Machine-learning estimates, not calculations

Ta₂Si(112) on an AuSn(0001) substrate by surrogate r²SCAN+rVV10 => work of separation 3.16 J/m²
interface between Cu₃Au(111) and KBr(001) (rock salt structure) by surrogate r²SCAN+rVV10 (remark: this method failed a lab check: a work of adhesion's change between two substrates) => work of separation 0.45 J/m²